Task: estimate the ML-r2SCAN+rVV10 with HSE06 band edges result for P21/m HfSe3(001) with a Fm-3m VN(100) overlayer (remark: this method failed a lab check).
Answer: φBn 0.2 eV

Task: estimate the ML-r2SCAN+rVV10 with HSE06 band edges result for P63/mmc MoS2(0001) with a Fm-3m ThGe(100) overlayer (remark: this method failed a lab check).
Answer: φBn 0.4 eV

Q: What does ML-r2SCAN+rVV10 with HSE06 band edges give for R-3m RbHoS2(10-14) with a P63/mmc Sr(0001) overlayer (remark: this method failed a lab check; 4f levels left out)?
A: The φBn is 0.2 eV.

Q: What does ML-r2SCAN+rVV10 with HSE06 band edges give for Pmc21 AlGaN2(010) [wurtzite (10-10)] with a Pnma Co2Si(101) overlayer (remark: this method failed a lab check)?
A: The φBn is 2.0 eV.

Q: What does ML-r2SCAN+rVV10 with HSE06 band edges give for P-4m2 InGaAs2(100) [zincblende (110)] with a P63/mmc Hf(10-10) overlayer (remark: this method failed a lab check)?
A: The φBn is 0.0 eV.

Task: estimate the ML-r2SCAN+rVV10 with HSE06 band edges result for Pnna GeAsSe(001) with a Fm-3m Au(110) overlayer, fit 2 (remark: this method failed a lab check).
Answer: φBn 0.7 eV

Q: What does ML-r2SCAN+rVV10 with HSE06 band edges give for P2/c MgWO4(010) with a P6222 NbGe2(10-10) overlayer (remark: this method failed a lab check)?
A: The φBn is 0.3 eV.

Task: estimate the ML-r2SCAN+rVV10 with HSE06 band edges result for P-31m InSiTe3(0001) with a Pm-3m LaCd(111) overlayer (remark: this method failed a lab check).
Answer: φBn 0.1 eV

Task: estimate the ML-r2SCAN+rVV10 with HSE06 band edges result for Fm-3m TiN(100) on C2/c Nb2O5(100) (remark: this method failed a lab check).
Answer: φBn 0.3 eV

Task: estimate the ML-r2SCAN+rVV10 with HSE06 band edges result for Cmcm Gd3NbO7(010) with a Cmcm TiSi2(010) overlayer (remark: this method failed a lab check; 4f levels left out).
Answer: φBn 1.2 eV

Task: estimate the ML-r2SCAN+rVV10 with HSE06 band edges result for Fm-3m Pd(100) on I41/a BaMoO4(101), fit 3 (remark: this method failed a lab check).
Answer: φBn 2.0 eV

Task: estimate the ML-r2SCAN+rVV10 with HSE06 band edges result for I-42d ZnSiAs2(101) with a P6/mmm VB2(10-11) overlayer (remark: this method failed a lab check).
Answer: φBn 1.1 eV

Task: estimate the ML-r2SCAN+rVV10 with HSE06 band edges result for C2/m Sc2Si2O7(110) with an Im-3m Ta(110) overlayer (remark: this method failed a lab check).
Answer: φBn 1.4 eV

Task: estimate the ML-r2SCAN+rVV10 with HSE06 band edges result for I4/mmm In(001) on Ia-3 Gd2O3(110) (remark: this method failed a lab check; 4f levels left out).
Answer: φBn 1.6 eV

Q: What does ML-r2SCAN+rVV10 with HSE06 band edges give for I4122 CdAs2(100) with a P63/mmc Cr2AlC(10-10) overlayer (remark: this method failed a lab check)?
A: The φBn is 0.1 eV.

Task: estimate the ML-r2SCAN+rVV10 with HSE06 band edges result for Fm-3m Rb2Se(111) with a Cmce Ga(111) overlayer (remark: this method failed a lab check).
Answer: φBn 0.6 eV

Task: estimate the ML-r2SCAN+rVV10 with HSE06 band edges result for P-1 CaGe2O5(10-1) with a Fm-3m Pt(100) overlayer, fit 3 (remark: this method failed a lab check).
Answer: φBn 2.0 eV

Q: What does ML-r2SCAN+rVV10 with HSE06 band edges give for Pm-3m CsAu(110) with a Fd-3m ZrMo2(100) overlayer (remark: this method failed a lab check)?
A: The φBn is 0.0 eV.

Q: What does ML-r2SCAN+rVV10 with HSE06 band edges give for P-3m1 TiSe2(0001) on C2/m MnPS3(001) (remark: this method failed a lab check)?
A: The φBn is 1.6 eV.

Q: What does ML-r2SCAN+rVV10 with HSE06 band edges give for I4/mcm CsN3(112) with a Pnma HfSi(001) overlayer (remark: this method failed a lab check)?
A: The φBn is 1.9 eV.

Q: What does ML-r2SCAN+rVV10 with HSE06 band edges give for P6/mmm HfB2(10-11) on F-43m GaSb(110) (remark: this method failed a lab check)?
A: The φBn is 0.3 eV.

Task: estimate the ML-r2SCAN+rVV10 with HSE06 band edges result for C2/m NbAs2(20-1) on Pmn21 Cu2HgSiSe4(010) (remark: this method failed a lab check).
Answer: φBn 0.2 eV

Q: What does ML-r2SCAN+rVV10 with HSE06 band edges give for P-3m1 Er2O2Se(0001) with a Cmcm TiSi2(021) overlayer (remark: this method failed a lab check; 4f levels left out)?
A: The φBn is 1.2 eV.

Task: estimate the ML-r2SCAN+rVV10 with HSE06 band edges result for Fd-3m Gd2Ti2O7(110) with a P63/mmc Ti(10-10) overlayer (remark: this method failed a lab check; 4f levels left out).
Answer: φBn 0.6 eV